Rough figures, taken from calculations and perturbed at random

{"formula": "ZnSe", "sg": "F-43m", "case": "Ta migration by the interstitial mechanism, zinc-blende, charge +2, unpaired electrons: 3", "xc": "approximate HSE06", "remark": "If the spin changes on the way, to 1 unpaired electrons, the barrier in r2SCAN could be as low as 1.30 eV", "migration energy (Em) for three-dimensional transport [eV]": 1.65}
{"formula": "bixbyite In2O3", "case": "Au interstitial migration, 3+ charge state", "xc": "approximate r2SCAN", "migration energy (Em) for three-dimensional transport [eV]": 1.26}
{"formula": "polar orthorhombic HfO2", "case": "Sn interstitial migration, neutral charge state", "xc": "approximate r2SCAN", "energy barrier for migration along [1 0 0] [eV]": 1.3}
{"formula": "InP", "case": "Ge interstitial migration, 2+ charge state", "xc": "approximate HSE06", "migration energy (Em) for three-dimensional transport [eV]": 1}
{"formula": "bulk 2H-WSe2", "case": "Fe interstitial migration, neutral charge state, unpaired electrons: 2", "xc": "approximate HSE06", "ΔEm for migration in the (0 0 1) plane [eV]": 0.14}
{"formula": "rhombohedral LiTaO3", "case": "N interstitial migration, 3- charge state", "xc": "approximate r2SCAN", "migration energy (Em) for three-dimensional transport [eV]": 1.08}
{"formula": "Cu", "case": "C interstitial migration", "xc": "approximate r2SCAN", "migration energy (Em) for three-dimensional transport [eV]": 0.92}
{"formula": "ordered zinc-blende In0.5Ga0.5As", "case": "Zn interstitial migration, 2+ charge state", "xc": "approximate r2SCAN", "ΔEm for migration in the (0 0 1) plane [eV]": 0.34}